## SrHf₀.₇₅Ti₀.₂₅O₃/Sr₀.₅Pb₀.₅HfO₃ on a (001) La₀.₅Bi₀.₅In₀.₅Y₀.₅O₃ substrate
an ML model of a dielectric-dependent hybrid + spin-orbit coupling results
remark: this method failed a lab check
VBO (first layer − the second layer): -0.9 eV

## KNbO₃/BiInO₃ on a (001) LaInO₃ substrate
an ML model of a dielectric-dependent hybrid + spin-orbit coupling results
remark: this method failed a lab check
VBO (first layer − the second layer): -0.3 eV

## La0.5Bi0.5ScO3/Sr0.5Pb0.5TiO3 on BaSn0.5Ti0.5O3(001)
an ML model of a dielectric-dependent hybrid + spin-orbit coupling results
remark: this method failed a lab check
VBO (first layer − the second layer): -0.1 eV

## β-Al1.25In0.5Ga0.25O3/β-Al0.5Ga1.5O3 on β-Al0.25In0.5Ga1.25O3(−201)
an ML model of a dielectric-dependent hybrid + spin-orbit coupling results
remark: this method failed a lab check
VBO (first layer − the second layer): -0.1 eV

## PbTiO₃/AgTa₀.₂₅Nb₀.₇₅O₃ on a (001) NaSbO₃ substrate
an ML model of a dielectric-dependent hybrid + spin-orbit coupling results
remark: this method failed a lab check
VBO (first layer − the second layer): 0.3 eV

## β-Ga₂O₃/β-AlGaO₃ on a (2̄01) β-Al₂O₃ substrate
an ML model of a dielectric-dependent hybrid + spin-orbit coupling results
remark: this method failed a lab check
VBO (first layer − the second layer): 0.2 eV

## LaScO3/La0.5Y0.5Al0.5Lu0.5O3 on LaInO3(001)
an ML model of a dielectric-dependent hybrid + spin-orbit coupling results
remark: this method failed a lab check
VBO (first layer − the second layer): -0.2 eV

## Ba₀.₅Ca₀.₅TiO₃/BiGaO₃ on a (001) LaAl₀.₂₅Sc₀.₇₅O₃ substrate
an ML model of a dielectric-dependent hybrid + spin-orbit coupling results
remark: this method failed a lab check
VBO (first layer − the second layer): -0.7 eV